The following values are all machine-learning estimates of the named functional's results, rather than calculations or measurements. Some random noise has been added.

With exchange and correlation described by ML-estimated DFT-HSE06, the binding energy of the complex (energy cost of separating the pair) for neutral pair from neutral constituents for the Hf_Si-Zr_Ge associate in zinc-blende SiGe (ordered alloy structure) is about 2.4 eV.
ML-estimated DFT-r2SCAN predicts the dopant segregation energy for a single Mg atom replacing Si sitting between the MoIr film and the SiGe (100) surface (remark: an idealized interface) to be about -1.7 eV.
For the bulk-to-interface segregation energy of one W atom in an interstitial position where Lu₃Si₅ meets Si (111) (remark: an idealized interface), ML-estimated DFT-r2SCAN yields -1.8 eV.
With the ML-estimated DFT-r2SCAN functional, the dopant segregation energy (best interface site relative to the semiconductor interior, negative if the interface is preferred) for the N_Si substitutional defect at the NbAl₃ (D022)/Si (100) interface (remark: an idealized interface) works out to -2.15 eV.
As for the Ru (0001)/Ni₂B (101) interface with 3.1 atoms of Zr per square nanometre (remark: not checked against measurements), the relaxed separation work (lower of the values for leaving the impurity on the film or on the substrate) with ML-estimated DFT-r2SCAN comes out at 3.63 J/m2.
The ML-estimated r2SCAN+rVV10 relaxed work of separation for Co (0001) deposited over an amount of S equivalent to 1/4 ML on PtCoO₂ (01-12) (remark: this method has passed no lab check, and failed one on pairs that react) is 1.16 J/m2.
Using ML-estimated DFT-r2SCAN, we find that the energy of segregation (dopant at the optimal interface site minus dopant in the semiconductor) for In at a site normally held by Si at the interface between Ga and Si (110) (remark: an idealized interface) is about -1.14 eV.
For the binding energy E_b for neutral defects (positive if bound) for the Br_Si–Pd_i pair in zinc blende SiGe (ordered alloy), the ML-estimated DFT-HSE06 value is 1.9 eV.
If ML-estimated DFT-r2SCAN is used for Te at a site normally held by Ge in the interfacial region of Ru₂Si (Co2Si type)/Ge (110) (remark: an idealized interface), the resulting interfacial segregation energy (energy at the preferred interface site, taking the semiconductor interior as zero) is about -2.33 eV.
The ML-estimated DFT-r2SCAN value of the segregation energy per dopant atom for the Be-on-Si substitution at the interface of Si (110) with an overlayer of Zr₃Cu₄Si₂ (remark: an idealized interface) is about -2.14 eV.
